Estimates, from a fitted model

compound | ML-estimated formation enthalpy [eV/atom]
SiH₄ = 0.03
SmTeCl = -2.06
HfIn₂ = -0.27
SnZn2 = -0.01
BaH6Si = -0.26
Lu₄Si₂S₃O₇ = -3.16
La₄Si₂Rh₂O₁₃ = -3.05
Zn₂SrO₃ = -2.23